A fitted model's guesses for possibly hypothetical materials (not first-principles results):

According to ML-r2SCAN, tetragonal Ti₂TaP₂ (P4/mbm, #127) has an estimated electronic band gap of 0.0 eV.

At the ML-r2SCAN level, the (100) surface of Mg20TeS19 (I-4) shows a surface energy γ of 0.7 J/m^2.

At the ML-r2SCAN level, rhombohedral AgAsS₂ (R3̄m, #166) shows a hole effective mass of 0.4 m0.

According to ML-r2SCAN+rVV10 with HSE06 band edges, the 1L MoTe₂/Cu₃Au(111) interface (remark: this method failed a lab check) has an n-type Schottky barrier of 0.5 eV.

At the ML-PBEsol level, cubic Pd₃Ga (Pm3̄m, #221) shows a ρ(300 K) of 20 micro-ohm cm.

According to ML-r2SCAN+rVV10, Rh(001) bonded to ZrO₂(100) (polar orthorhombic hafnia type) (remark: this method failed a lab check) has an ideal work of separation of 1.9 J/m^2.

According to ML-r2SCAN, the (0001) surface plane of rhombohedral Er₂Ti₃Al (R3̄m, #166) has a surface energy γ of 1.5 J/m^2.

At the ML-r2SCAN level, the InGaAs₂(110)/CrB interface shows a γ_int of 2.1 J/m^2.

At the ML-r2SCAN+rVV10 level, YOF(0001) with a Ta(110) overlayer, lattice match 2 (remark: this method failed a lab check) shows an ideal work of separation of 0.6 J/m^2.

According to ML-r2SCAN on a learned potential's paths, Cd migration by the vacancy mechanism in CdB2O4 (Imma) (charge: 2, path: the easiest) has a migration energy barrier of 0.9 eV.

At the ML-r2SCAN level, monoclinic Ag₃Cd₂In (P2/c, #13) shows a ΔEf of 0.0 eV per atom.

At the ML-r2SCAN with HSE06 band edges level, the ZnO(0001̄)/PdSi interface (remark: this method failed a lab check) shows an n-type Schottky barrier of 0.2 eV.

At the ML-r2SCAN+rVV10 with HSE06 band edges level, TbHg(110) deposited on TiCoSb(110) (remark: this method failed a lab check; 4f levels left out) shows an n-type Schottky barrier of 0.6 eV.

At the ML-r2SCAN level, tetragonal Ti₆GaIrPdPt₅ (I4̄2m, #121) shows a ΔEf of -0.9 eV per atom.

According to ML-r2SCAN, tetragonal Mg₁₆Al₇PbN₇O₁₈ (I4/mmm, #139) has an isotopically pure average lattice thermal conductivity at 300 K (r2SCAN, BTE) of 16 W/(m K).

According to ML-r2SCAN+rVV10, orthorhombic Li₄MgGe₂BSe₈ (Pmc2₁, #26) has a ΔEf of -0.9 eV per atom.

According to ML-r2SCAN+rVV10, Ba₂Nb₅O₉(001) with a NbAs(001) overlayer, lattice match 2 (remark: this method failed a lab check) has an ideal work of separation of 2.2 J/m^2.

According to ML-r2SCAN, orthorhombic Pr₂Al₃Ge (Pmm2, #25) has a ΔEf of -0.7 eV per atom.

According to ML-r2SCAN+rVV10, Mg(0001) bonded to Sn-terminated orthorhombic perovskite-structured SrSnO₃(010) (remark: this method failed a lab check) has an ideal work of separation of 2.6 J/m^2.

According to ML-r2SCAN, cubic Be₂PO₃N (Pm3̄, #200) has an estimated electronic band gap of 5.6 eV.

According to ML-HSE06, Ca16Zr15VO48 (P-1) has an estimated electronic band gap of 3.2 eV.

At the ML-r2SCAN level, Al and Sn on each other's sites in YNiAl4Sn2 (R-3m) (charge: 0) shows a defect formation energy E_form of a closely spaced antisite pair of 1.1 eV.

At the ML-r2SCAN+rVV10 with HSE06 band edges level, Cu(110) deposited on Na₂Te(111) (remark: this method failed a lab check) shows an n-type Schottky barrier of 0.4 eV.

According to ML-r2SCAN+rVV10 with HSE06 band edges, NbB(001) deposited on Ag₂ZnSiS₄(010) (remark: this method failed a lab check) has an n-type Schottky barrier of 1.2 eV.

At the ML-HSE06 level, cubic CaNd₂O₄ (Fd3̄m, #227) shows a total (electronic + ionic) dielectric constant of 15.

At the ML-r2SCAN level, trigonal ZrTa₆Ge₃S₆ (P3m1, #156) shows a plasma frequency ωp of 2.6 eV.

According to ML-r2SCAN+rVV10, Ca₃VN₃(100) with a CsAuCl₃(001) overlayer (remark: this method failed a lab check) has an ideal work of separation of 1.0 J/m^2.

At the ML-r2SCAN+rVV10 with HSE06 band edges level, P6/mmm NbB2(10-11) on I41/a SrWO4(112) (remark: this method failed a lab check) shows an n-type Schottky barrier of 1.4 eV.

At the ML-HSE06 level, amorphous Ga₀.₈₈Ta₀.₁₂O₀.₈₉₆N₀.₄₈₃ (remark: a learned potential made the glass) shows an estimated band gap Eg including band-tail states of 3.3 eV.

At the ML-r2SCAN+rVV10 with HSE06 band edges level, RuAl(110) bonded to rock salt-structured CaO(001) shows an n-type Schottky barrier of 2.5 eV.

At the ML-PBEsol level, cubic Zr₃Sc₃Al₃CuPt₅ (Pm3̄m, #221) shows a ρ(300 K) of 61 micro-ohm cm.

According to ML-HSE06, Seᵢ in rhombohedral Zn₅Se₄O (R3m, #160) (remark: further charges may be stable) has a (0/+1) charge transition level above the VBM of 0.4 eV.